A fitted model's guesses for known or invented materials

B8H16InN6S2 (C2/c) by ML-r2SCAN+rVV10 shifted to the HSE06 gap -> predicted absorption onset relative to the band gap 0.08 eV
Cl32I4Ir3La18 (I41/acd) by ML-r2SCAN+rVV10 shifted to the HSE06 gap -> predicted absorption onset relative to the band gap 0.15 eV
CsYGeSe3 (P21/m) by ML-r2SCAN+rVV10 shifted to the HSE06 gap -> predicted absorption onset relative to the band gap 0.09 eV
Bi2K2Se6Sn (C2/m) by ML-r2SCAN shifted to the HSE06 gap+SOC -> predicted absorption onset relative to the band gap 0.34 eV
B2MoO6 (P42/mnm) by ML-r2SCAN+U shifted to the HSE06 gap -> predicted absorption onset relative to the band gap 0.68 eV
FNZr (R-3m) by ML-r2SCAN shifted to the HSE06 gap+SOC -> predicted absorption onset relative to the band gap 0.52 eV
CuGd2RbTe4 (Cmcm) by ML-r2SCAN+rVV10 shifted to the HSE06 gap -> predicted absorption onset relative to the band gap 0.48 eV
C28H28CuN2O8 (P-1) by ML-r2SCAN+rVV10 shifted to the HSE06 gap -> predicted absorption onset relative to the band gap 0.62 eV
PbBiO(YO4) (P-1) by ML-r2SCAN shifted to the HSE06 gap+SOC -> predicted absorption onset relative to the band gap 0.20 eV
BiHo3Li4Te8 (R-3m) by ML-r2SCAN+rVV10 shifted to the HSE06 gap (remark: 4f levels left out) -> predicted absorption onset relative to the band gap 0.54 eV
C3H5N3S (P21/c) by ML-r2SCAN+rVV10 shifted to the HSE06 gap -> predicted absorption onset relative to the band gap 0.06 eV
CsGeS2SeTl (C2/m) by ML-r2SCAN+rVV10 shifted to the HSE06 gap -> predicted absorption onset relative to the band gap 0.29 eV
RuO(PO4) (C2/c) by ML-r2SCAN shifted to the HSE06 gap -> predicted absorption onset relative to the band gap 0.09 eV
Au2BaO2Se6 (P-1) by ML-r2SCAN+rVV10 shifted to the HSE06 gap -> predicted absorption onset relative to the band gap 0.27 eV
Ge12H12N2O16Y2 (P-1) by ML-r2SCAN+rVV10 shifted to the HSE06 gap -> predicted absorption onset relative to the band gap 0.16 eV
Sr3Sc2PuN6 (C2/m) by ML-r2SCAN shifted to the HSE06 gap -> predicted absorption onset relative to the band gap 0.15 eV
C12H16P2O6S2 (P21/c) by ML-r2SCAN+rVV10 shifted to the HSE06 gap -> predicted absorption onset relative to the band gap 0.05 eV
KTlCdBr6 (P312) by ML-r2SCAN+rVV10 shifted to the HSE06 gap -> predicted absorption onset relative to the band gap 0.15 eV
BaLaCuSe3 (P21/m) by ML-r2SCAN+rVV10 shifted to the HSE06 gap -> predicted absorption onset relative to the band gap 0.73 eV
CrF4Ga (C2/c) by ML-r2SCAN+U shifted to the HSE06 gap -> predicted absorption onset relative to the band gap 0.29 eV
Li2O13Zr6 (C2/m) by ML-r2SCAN shifted to the HSE06 gap -> predicted absorption onset relative to the band gap 0.20 eV
F6H10O6Sb6Sn3 (Cc) by ML-r2SCAN+rVV10 shifted to the HSE06 gap -> predicted absorption onset relative to the band gap 0.11 eV
Cs2CoP4O12 (P21/c) by ML-r2SCAN+U shifted to the HSE06 gap -> predicted absorption onset relative to the band gap 1.06 eV
Ag2Bi2S6Ti (P-1) by ML-r2SCAN shifted to the HSE06 gap -> predicted absorption onset relative to the band gap 0.22 eV